## HfIr3 (111) (Pm-3m) on a GeSb2Te4 (0001) (R-3m) substrate
ML-r2SCAN+rVV10 results
remark: this method failed a lab check
ideal work of separation (W_sep): 1.89 J m⁻²